ML-r2SCAN+rVV10 and r2SCAN gives Sr2MgN2 in Cmc21 a largest harvesting figure of 4.76 GPa.
ML-r²SCAN gives Sr2SiGeSbP3 in P3121 a largest harvesting figure of 1.00 GPa.
ML-r2SCAN+rVV10 and r2SCAN predicts that CdY4P4S in R3m has a largest harvesting figure of 0.30 GPa.
ML-r2SCAN and HSE06 gives Bi3Gd5O12 in I212121 a largest harvesting figure of 0.70 GPa.
ML-r²SCAN predicts that Mg(IO3)2 in P21 has a largest harvesting figure of 2.33 GPa.
ML-r²SCAN predicts that SrSn3O4 in P-6m2 has a largest harvesting figure of 1.48 GPa.
ML-r²SCAN predicts that Rb2GeTe3 in Cmc21 has a largest harvesting figure of 0.11 GPa.
ML-r²SCAN gives Cu3VSe2Te2 in Cmm2 a largest harvesting figure of 0.39 GPa.
ML-r²SCAN predicts that Mg2BeSb2 in P3m1 has a largest harvesting figure of 2.51 GPa.
ML-r²SCAN predicts that AgIn8(PF6)7F6 in P1 has a largest harvesting figure of 2.75 GPa.
ML-r2SCAN+U and HSE06 gives cubic Mn3B7O13Cl a largest harvesting figure of 6.53 GPa.
ML-r2SCAN+U and HSE06 predicts that LaNiFe3O7 in Aem2 has a largest harvesting figure of 3.63 GPa.
ML-r2SCAN and HSE06 gives Hf2Ta2O9 in Amm2 a largest harvesting figure of 9.21 GPa.
ML-r2SCAN+U and HSE06 gives BiZrAsO6 in P21 a largest harvesting figure of 3.71 GPa.
ML-r2SCAN+rVV10 and HSE06 predicts that AlP2S6 in P1 has a largest harvesting figure of 0.56 GPa.
ML-r²SCAN gives Cr2TiO8 in Pmn21 a largest harvesting figure of 0.86 GPa.